Re(0001) contact to 1L α-In₂Se₃ (tetrahedral In down); ML-r2SCAN+rVV10 with HSE06 band edges (remark: this method failed a lab check); electron Schottky barrier: 0.14 eV
SrAl₂ThO₆ (I4̄2m, #121), (1 0 2) slab; ML-r2SCAN+rVV10; surface energy per unit area: 1.82 J m⁻²
Ir₃Si₄(100)/Ba₂PbO₄(112); ML-r2SCAN+rVV10 with HSE06 band edges (remark: this method failed a lab check); electron Schottky barrier: -0.22 eV
K₅Y₃Sc₂Au₂₀ (Pm, #6); ML-DFT (r2SCAN); plasma energy: 3.22 eV
Amm2 BaTiO3(100) on Fm-3m NaI(110); ML-r2SCAN+rVV10 (remark: this method failed a lab check); ideal work of separation: 0.53 J m⁻²
Ni₂B–4H-SiC(0001̄) interface; ML-r2SCAN with HSE06 band edges (remark: this method failed a lab check); electron Schottky barrier: 1.23 eV
Y₄AsP₂ (R3, #146); ML-DFT (r2SCAN); plasma energy: 1.76 eV
CuSb (P6₃/mmc, #194); ML-DFT (r2SCAN); bulk resistivity at room temperature: 11.5 μΩ cm